Estimates, from a fitted model

Columns: ML-estimated energy gap [electronvolts]; ML-estimated Debye temperature θ_D [K]; ML-estimated hardness [HV]; ML-estimated energy of formation [eV/atom]
Sr3Sc2Cu2S2Te5 (I4/mmm): 1.17, 220, 219, -1.5
Zn₀.₉₇Ag₀.₀₃Se: 2.55, 270, 146, -0.8
Cu₃IIn₆S₁₀: 1.55, 240, 243, -0.67
Se₁.₆₄Ta₁.₃₆S₂: 0.59, 200, 300, -1.0
Ba₂CuOsO₆: 0.65, 300, 760, -2.0
In₀.₉₉Ga₀.₀₄As₀.₀₁P₀.₉₆: 1.39, 300, 502, -0.35
Na₇In₂Ga₁₃H₄O₂₈ (C2/c): 3.86, 420, 528, -2.1
InGa0.5Fe0.5CuS3.5: 1.31, 280, 325, -0.68
GaAs₀.₅₈P₀.₄₂: 1.93, 380, 763, -0.47
Dy₂SnS₄: 1.72, 260, 263, -1.8
BaMnIn₂S₅: 1.98, 230, 225, -1.2
K₂ZnSe₈: 1.92, 170, 99, -0.58
CsLa₀.₉₂Sm₀.₀₈S₃: 2.59, 200, 173, -1.8
K₂Sn(HfSe₃)₂: 1.39, 180, 172, -1.3
Sn₂SbS₁.₀₇Se₀.₉₃I₃: 1.56, 140, 78, -0.39
K₄Ba(SiSe₃)₂: 2.98, 180, 147, -1.4